Predictions of a model fitted to DFT

compound, symmetry, method, Debye temperature from the mean phonon frequency [K]
monoclinic Y2ScAg3Te4S2, #12, ML-r²SCAN, 239
trigonal SrBiPtO6, #149, ML-r²SCAN, 614
orthorhombic Nb3CaO, #63, ML-r²SCAN, 419
hexagonal Li6CdS4, #186, ML-r²SCAN, 493
orthorhombic BaFeCl4, #36, ML-r²SCAN+U, 273
trigonal Lu2Sn2O7, #147, ML-r²SCAN, 660
trigonal BiLuTeO6, #149, ML-r²SCAN, 643
orthorhombic RbF3, #44, ML-r²SCAN, 365
cubic Au12CoGe3, #221, ML-r²SCAN, 166
trigonal Cd5Al4S11, #163, ML-r²SCAN+rVV10, 436
monoclinic YAgSnTe3, #11, ML-r²SCAN+rVV10, 178
orthorhombic K2AlNiP2, #39, ML-r²SCAN+rVV10, 388
cubic Ca3PbO, #221, ML-r²SCAN+rVV10, 356
monoclinic PtIrO4, #11, ML-r²SCAN, 787
AuRhS2, R-3m, ML-r²SCAN, 456
trigonal Bi2Sn2S5, #164, ML-r²SCAN+rVV10, 258
tetragonal Gd2VO4(PO4), #119, ML-r²SCAN, 808
orthorhombic Li4SnS4, #62, ML-r²SCAN, 460
monoclinic Sr2ZnAl, #11, ML-r²SCAN, 232
tetragonal Ga2TeS2, #109, ML-r²SCAN+rVV10, 380
Ta9Cr3Te16C16, Amm2, ML-r²SCAN, 619
orthorhombic Sr6RuPb2O12, #62, ML-r²SCAN, 498
cubic FrH, #225, ML-r²SCAN+rVV10, 541
monoclinic CdVSi2O6, #15, ML-r²SCAN+U, 883
hexagonal Fe2Mn3O8, #176, ML-r²SCAN+U, 748
SnReF6, R-3, ML-r²SCAN, 484
cubic AlRh2Te4, #227, ML-r²SCAN+rVV10, 293
Th2N2Se, P-3m1, ML-r²SCAN, 477
Ti2Mg, I4/mmm, ML-r²SCAN, 391
triclinic BaSb2(S2O7)2, #2, ML-r²SCAN+U, 864
cubic AlAs7, #198, ML-r²SCAN+rVV10, 338
monoclinic CaS2F10, #15, ML-r²SCAN+rVV10, 627